# A fitted model's guesses for known or invented materials (not calculations)

formula; space group; case; functional; isotopically pure lattice thermal conductivity [W/(m K)]
Mo₃Bi₂Te₅; I-43m, no. 217; temperature: 300 K; ML-r2SCAN meta-GGA; 5
Ca₂GeSiN₄; Pmn2₁, no. 31; temperature: 300 K; ML-r2SCAN meta-GGA; 13